Machine-learning estimates, not calculations

formula, method, remark, work of separation (WoS) [J/m^2]
Pnma Ir3Si4(100) on Pnma CuSbS2(001), surrogate r²SCAN+rVV10, this method failed a lab check: work of separation, 2.07
cubic LaMg(100)/cubic TiCoSb(110) stack, surrogate r²SCAN+rVV10, this method failed a lab check: work of separation, 2.53
P42/mnm SnO2(101) on R3c LiNbO3(11-20), surrogate r²SCAN+rVV10, -, 2.89
cubic Rb2O(111)/orthorhombic MoO3(100) stack, surrogate r²SCAN+rVV10, -, 0.9